Neural-network predictions for possibly hypothetical materials (not simulated directly):

With ML-HSE06, we obtain for an yttrium-on-boron substitution in CsTaB2O6 (No. 31) (remark: further charges may be stable) a (0/-) thermodynamic transition level above the valence band edge of 4.79 eV.
Calculations on Ni on Mg's site in MgGa2O4 (Imma) with ML-r2SCAN with HSE06 band edges (remark: further charges may be stable) yield a (0/-) thermodynamic transition level above the valence band edge of 4.91 eV.
Calculations on an antimony-on-germanium substitution in Ge5Si11 (No. 1) with ML-r2SCAN with HSE06 band edges (remark: further charges may be stable) yield a (0/-) thermodynamic transition level above the valence band edge of 1.30 eV.
With ML-HSE06, we obtain for Ag vacancy in Ag3PSe4 (Pmn21) (remark: further charges may be stable) a (0/-) thermodynamic transition level above the valence band edge of 0.07 eV.
With ML-r2SCAN with HSE06 band edges, we obtain for hydrogen in an interstitial position in BaNiO2 (No. 63) (remark: further charges may be stable) a (0/-) thermodynamic transition level above the valence band edge of 1.85 eV.
Calculations on a nickel-on-lead substitution in SrSbAsPbO7 (No. 109) with ML-r2SCAN with HSE06 band edges (remark: further charges may be stable) yield a (0/-) thermodynamic transition level above the valence band edge of 2.51 eV.
Calculations on Tl on Pb's site in K2PbCdO4 (P2/m) with ML-r2SCAN with HSE06 band edges (remark: further charges may be stable) yield a (0/-) thermodynamic transition level above the valence band edge of 0.99 eV.
With ML-r2SCAN with HSE06 band edges, we obtain for Fe on Be's site in BePuN2 (Pna21) (remark: further charges may be stable) a (0/-) thermodynamic transition level above the valence band edge of 1.71 eV.